At the ML-r2SCAN+rVV10 with HSE06 band edges level, a Se-for-Sb substitution in SnCdSbP (No. 9) (in the growth that favours it most) (remark: further charges may be stable) shows an E_form (E_F at midgap) of 0.9 eV. At the ML-r2SCAN+rVV10 with HSE06 band edges level, monolayer arsenene supported on Pb(111) (remark: this method failed a lab check) shows an n-type Schottky barrier height of 0.6 eV. According to ML-r2SCAN+rVV10, amorphous Pb85Hf15 oxide (remark: a learned potential made the glass) has an energy of formation ΔE_f of -1.7 eV atom⁻¹. At the ML-r2SCAN level, a (011)-oriented surface of PaO4B (No. 2) shows an IP of 7.4 eV. According to ML-PBEsol, Mn2Bi4Se (No. 139) has a room-temperature resistivity of 66 micro-ohm cm. According to ML-r2SCAN, C4H16N2O10 (No. 2) has a static dielectric constant ε_0 of 4.9. At the ML-r2SCAN level, Li2ZnHgP2 (P-4m2) shows an average lattice thermal conductivity κ_L at 300 K without isotope scattering (Boltzmann transport equation, r2SCAN) of 2.0 W/(m·K). According to ML-r2SCAN+rVV10, δ-Ni2Si(001) with a hexagonal TiSe(10-10) overlayer (remark: this method failed a lab check) has a work of separation (WoS) of 2.1 J m-2. At the ML-r2SCAN level, LaFe6Pd2TlAg24 (R-3) shows a shear modulus μ of 29 GPa. According to ML-HSE06 with spin–orbit coupling, In0.1875Ga0.8125Sb/Al0.6875Ga0.3125As0.8125Sb0.1875 on GaSb(001) (remark: this method failed a lab check) has a VBO (first layer − the second layer) of 0.6 eV. At the ML-r2SCAN+U level, a (001)-oriented surface of V2CoCl6 (No. 12) shows an IP of 5.9 eV. At the ML-r2SCAN+rVV10 level, monolayer ZrSe2 supported on Fe(110) shows an unrelaxed interfacial cleavage energy of 1.6 J m-2. According to ML-r2SCAN, a (111)-oriented surface of NiSeO4 (No. 63) has an E_surf of 0.7 J m-2. According to ML-r2SCAN, Zn2Y3C (No. 65) has a room-temperature resistivity of 84 micro-ohm cm. According to ML-HSE06, the (001) surface of LiTa3O8 (P21/c) (from the bulk band edges) has an IP of 10.2 eV. At the ML-r2SCAN+rVV10 with HSE06 band edges level, a Ru(0001) coating on orthorhombic perovskite-structured LaGaO3(010) shows an n-type Schottky barrier height of 2.8 eV. At the ML-r2SCAN with hybrid band edges level, a-HfO2 on Ge7Sn (remark: a learned potential made the glass; this method failed a lab check) shows a ΔE_c (barrier for electrons) of 3.1 eV. According to ML-r2SCAN, Na2Mg2US6 (C2/m) (remark: without LO-TO splitting) has an ω_max(Γ) of 365 cm-1. According to ML-r2SCAN+rVV10 with HSE06 band edges, monolayer SnS supported on In(001) (remark: this method failed a lab check) has an n-type Schottky barrier height of 0.8 eV. At the ML-r2SCAN level, Al12ScMg3Y2 (No. 29) shows a room-temperature resistivity of 19 micro-ohm cm. According to ML-r2SCAN, SnPd2La (No. 62) has a Drude plasma energy ħΩ_p of 2.2 eV. According to ML-r2SCAN, Zr2Al14Sb3IrPt24 (P4/mmm) has a Drude plasma energy ħΩ_p of 3.4 eV. According to ML-r2SCAN+rVV10, a CuAu(101) coating on B-type pentoxide-structured Ta2O5(110) (remark: this method failed a lab check) has an interfacial cleavage energy of 0.9 J m-2. According to ML-r2SCAN+rVV10, amorphous Si64S36 oxide (remark: a learned potential made the glass) has an energy of formation ΔE_f of -2.5 eV atom⁻¹.